At the ML-r2SCAN meta-GGA level, Zr3NbAu4 in Pmmm shows an Im ε$_{inter}$ at ħω = 0.5 eV of 81.
At the ML-r2SCAN meta-GGA level, Mg8AgZn2 in Pm-3m shows an Im ε$_{inter}$ at ħω = 0.5 eV of 86.
At the ML-r2SCAN meta-GGA level, tetragonal Y$_4$Ru$_3$Au in No. 123 shows an Im ε$_{inter}$ at ħω = 0.5 eV of 61.
At the ML-r2SCAN meta-GGA level, tetragonal MgNi$_2$Si$_2$ in No. 129 shows an Im ε$_{inter}$ at ħω = 0.5 eV of 61.
According to ML-r2SCAN meta-GGA, cubic YTi$_2$Mn$_{15}$Si$_5$ in No. 221 has an Im ε$_{inter}$ at ħω = 0.5 eV of 61.
At the ML-r2SCAN meta-GGA level, La2CaCd3 in P4/mmm shows an Im ε$_{inter}$ at ħω = 0.5 eV of 59.
According to ML-r2SCAN meta-GGA, Sc2Si3 in Cmce has an Im ε$_{inter}$ at ħω = 0.5 eV of 58.
According to ML-r2SCAN meta-GGA, monoclinic La$_2$Rh$_6$Si in No. 12 has an Im ε$_{inter}$ at ħω = 0.5 eV of 81.
At the ML-r2SCAN meta-GGA level, tetragonal CaHfAgPd$_2$ in No. 119 shows an Im ε$_{inter}$ at ħω = 0.5 eV of 52.
According to ML-r2SCAN meta-GGA, TmPd5As in P4/mmm has an Im ε$_{inter}$ at ħω = 0.5 eV of 14.9.
At the ML-r2SCAN meta-GGA level, tetragonal Au$_2$FeCu in No. 123 shows an Im ε$_{inter}$ at ħω = 0.5 eV of 81.
According to ML-r2SCAN meta-GGA, tetragonal Ti$_3$Mn$_2$Al in No. 123 has an Im ε$_{inter}$ at ħω = 0.5 eV of 28.2.